Surrogate-model predictions (not first-principles results).

When Ca2Pd4ZnSi3 (P-4m2, #115) is calculated with ML-r2SCAN meta-GGA, the ε_2^inter(5 eV) is 5.7. When Sr21Nd2Zn3Ni6 (P-3, #147) is calculated with ML-r2SCAN meta-GGA, the B/G is 2.0. We ran ML-r2SCAN+rVV10 with HSE06 band edges on a S vacancy (V_{S}) in NaSbS3 (R-3, #148) (in the growth that favours it most) (remark: further charges may be stable) and found that its formation energy (charge +2, Fermi level at VBM) is -1.1 eV. When Zr2Ni3Si4 (Cmce, #64) is calculated with ML-r2SCAN meta-GGA, the L* value is 75.